Calculated results with some random noise added

Crystal	Space group	System	Functional	Remark	Result
baddeleyite (zirconium oxide)	-	pair made of lanthanum substituting for zirconium and chlorine substituting for oxygen	approximate DFT-HSE06	-	binding energy of the complex for Cl_O^{0} + La_Zr^{1-} → (Cl_O–La_Zr)^{1-} (positive if bound) 0.63 eV
HZO (HfZrO4)	#7	pair made of tungsten substituting for hafnium and gallium substituting for hafnium, chemically ordered alloy	approximate DFT-HSE06	some electrons of Ga_Hf–W_Hf(-7) may be the host's own; Ga_Hf–W_Hf(-7) may not be converged; the host may rearrange around Ga_Hf–W_Hf(-7); some electrons of Ga_Hf(-3) may be the host's own; the host may rearrange around Ga_Hf(-3); some electrons of W_Hf(-4) may be the host's own; a level of Ga_Hf–W_Hf may be missing	binding energy of the complex for Ga_Hf^{3-} + W_Hf^{4-} → (Ga_Hf–W_Hf)^{7-} (positive if bound) -0.46 eV
beta-Ga2O3	C2/m	Be on Ga's site next to a vacancy of Ga	approximate DFT-HSE06	Be_Ga–v_Ga(+1) can rearrange into a lower defect; a lower state of Be_Ga–v_Ga(+1) may be missing; Be_Ga–v_Ga can rearrange into a lower defect; v_Ga(+1) can rearrange into a lower defect; the host may rearrange around v_Ga(+1); v_Ga can rearrange into a lower defect	binding energy of the complex for Be_Ga^{0} + V_Ga^{1+} → (Be_Ga–V_Ga)^{1+} (positive if bound) 0.93 eV
alpha-aluminium oxide	-	pair made of an aluminum monovacancy and hafnium substituting for aluminum	approximate DFT-HSE06	v_Al can rearrange into a lower defect	binding energy of the complex for Hf_Al^{1+} + V_Al^{0} → (Hf_Al–V_Al)^{1+} (positive if bound) 1.06 eV
diamond-cubic Ge	Fd-3m	Bi on Ge's site next to interstitial O	approximate DFT-HSE06	the host may rearrange around Bi_Ge–O_i(-1)	binding energy of the complex for Bi_Ge^{1+} + O_i^{0} + 2 e⁻ → (Bi_Ge–O_i)^{1-} (positive if bound) -0.35 eV
4H-silicon carbide	-	pair made of magnesium substituting for silicon and gallium substituting for silicon	approximate DFT-HSE06	-	binding energy of the complex for Ga_Si^{1-} + Mg_Si^{2-} → (Ga_Si–Mg_Si)^{3-} (positive if bound) -1.22 eV
w-aluminum nitride	-	pair made of hydrogen at an interstitial site and boron substituting for aluminum	approximate DFT-HSE06	-	binding energy of the complex for B_Al^{0} + H_i^{1-} → (B_Al–H_i)^{1-} (positive if bound) 0.04 eV
beta-Si3N4	P63/m	Ge on Si's site next to interstitial H	approximate DFT-HSE06	some electrons of Ge_Si–H_i(-3) may be the host's own	binding energy of the complex for Ge_Si^{2-} + H_i^{1-} → (Ge_Si–H_i)^{3-} (positive if bound) -0.56 eV